Machine-learning estimates, not calculations

ML-r²SCAN predicts that Si migration by the interstitial mechanism in ZrO2 (space group P21/c) (monoclinic, charge +2) has a migration barrier of 2.56 eV.
surrogate HSE predicts that As on Si's site next to In on C's site in 4H-SiC (space group P63mc) (remark: shallow levels aren't counted) has a transition level above valence band (+2/+1) of 0.46 eV.
estimated HSE predicts that the complex formed by Nb on the Y site and Sr on the Y site in bixbyite yttrium oxide has a binding energy (positive if they attract) (Nb_Y(+2) + Sr_Y(0) → Nb_Y–Sr_Y(+2)) of 0.34 eV.
estimated HSE gives Ag on Ga's site next to F on P's site in zinc-blende GaP (space group F-43m) a binding energy (positive if they attract) (Ag_Ga(-1) + F_P(+2) → Ag_Ga–F_P(+1)) of 1.79 eV.
surrogate r²SCAN predicts that V_Au-mediated Ba_Au diffusion in Au (gold) has a migration barrier of 1.76 eV.
ML-predicted HSE gives the complex formed by K on the Si site and a Cu interstitial in low quartz (silica) (remark: shallow levels aren't counted) a transition level above valence band (+3/+2) of 0.07 eV.
estimated HSE gives the complex formed by Sc on the Hf site and Ta on the Hf site in o-hafnium oxide (space group Pca21) a binding energy (positive if they attract) (Sc_Hf(0) + Ta_Hf(+1) → Sc_Hf–Ta_Hf(+1)) of 0.1 eV.
surrogate HSE gives the complex formed by Mo on the Ga site and Sn on the Ga site in GaN (gallium nitride) a binding energy (positive if they attract) (Mo_Ga(0) + Sn_Ga(+1) → Mo_Ga–Sn_Ga(+1)) of 0.06 eV.
ML-predicted HSE gives the complex formed by S on a lattice site and a Cu interstitial in Si (silicon) a binding energy (positive if they attract) (S_Si(0) + Cu_i(+1) → S_Si–Cu_i(+1)) of 0.94 eV.
ML-predicted HSE gives the complex formed by C on the N site and Se on the N site in h-boron nitride (remark: shallow levels aren't counted) a transition level below conduction band (+1/0) of 4.23 eV.
ML-predicted HSE gives the complex formed by K on the La site and a Fe interstitial in hexagonal lanthanum oxide (space group P-3m1) (remark: shallow levels aren't counted) a transition level above valence band (+1/0) of 2.05 eV.
ML-HSE gives Te migration by the interstitial mechanism in GeO2 (space group P3121) (α-quartz, charge 0) a migration barrier of 0.77 eV.
surrogate HSE gives the complex formed by Hf on the Si site and a Mn interstitial in β-silicon nitride (space group P63/m) a binding energy (positive if they attract) (Hf_Si(-1) + Mn_i(0) → Hf_Si–Mn_i(-1)) of 1.06 eV.
surrogate HSE gives the complex formed by an Al-site vacancy and a Mn interstitial in AlAs (aluminum arsenide) (remark: shallow levels aren't counted) a transition level above valence band (+1/0) of 0.26 eV.
ML-HSE predicts that the complex formed by Mg on the Ga site and Ti on the In site in InGaZnO4 (IGZO) (space group P2/m) (an ordered alloy) (remark: shallow levels aren't counted) has a transition level above valence band (+1/0) of 0.13 eV.
ML-HSE predicts that Ge on C's site next to a vacancy of C in C (space group Fd-3m) has a binding energy (positive if they attract) (Fermi level at mid-gap) of 6.71 eV.
ML-estimated HSE gives the complex formed by Li on the Al site and W on the La site in rhombohedral lanthanum aluminate a binding energy (positive if they attract) (Li_Al(-2) + W_La(+3) → Li_Al–W_La(+1)) of 1.45 eV.
estimated r²SCAN gives diffusion of interstitial Ag in ordered Si0.5Ge0.5 (space group F-43m) (ordered zinc-blende, charge state 0) a migration barrier of 0.5 eV.
ML-estimated HSE predicts that the complex formed by Ag on the Mg site and As on the O site in MgO (magnesium oxide) has a binding energy (positive if they attract) (Ag_Mg(-1) + As_O(0) → Ag_Mg–As_O(-1)) of 0.67 eV.
surrogate HSE predicts that the complex formed by P on the O site and an O-site vacancy in wurtzite beryllium oxide (space group P63mc) has a binding energy (positive if they attract) (P_O(-1) + v_O(+2) → P_O–v_O(+1)) of 2.71 eV.
ML-predicted HSE gives the complex formed by Sc on the Si site and Sr on the Si site in zircon-type hafnium silicate a binding energy (positive if they attract) (Sc_Si(0) + Sr_Si(+1) → Sc_Si–Sr_Si(+1)) of 0.84 eV.
estimated HSE predicts that the complex formed by Ba on the Zn site and a N interstitial in ZnO (zinc oxide) has a binding energy (positive if they attract) (Ba_Zn(0) + N_i(+1) → Ba_Zn–N_i(+1)) of 0.21 eV.
surrogate HSE gives the complex formed by La on the Zr site and Sc on the Hf site in ordered Hf0.5Zr0.5O2 (space group Pc) (an ordered alloy) a binding energy (positive if they attract) (Fermi level at mid-gap) of -0.1 eV.
ML-HSE gives the complex formed by a H interstitial and a Li interstitial in corundum (alumina) (remark: shallow levels aren't counted) a transition level above valence band (0/-2) of 8.09 eV.
ML-predicted HSE predicts that the complex formed by Al on the In site and S on the O site in bixbyite indium oxide (remark: shallow levels aren't counted) has a transition level above valence band (+6/+4) of 0.69 eV.
ML-HSE gives the complex formed by Cl on the Te site and Y on the Cd site in CdTe (cadmium telluride) a binding energy (positive if they attract) (Cl_Te(+1) + Y_Cd(+1) + 2 e⁻ → Cl_Te–Y_Cd(0)) of 0.24 eV.
surrogate r²SCAN gives S migration by the interstitial mechanism in GaAs (space group F-43m) (zinc-blende, charge -2) a migration barrier of 1.06 eV.
ML-estimated HSE gives the complex formed by Ca on the Sn site and Ge on the Sn site in cassiterite (tin dioxide) a binding energy (positive if they attract) (Ca_Sn(0) + Ge_Sn(0) → Ca_Sn–Ge_Sn(0)) of 0.61 eV.
ML-HSE predicts that the complex formed by Ti on the Al site and W on the Al site in AlN (aluminum nitride) (remark: shallow levels aren't counted) has a transition level above valence band (+2/+1) of 2.81 eV.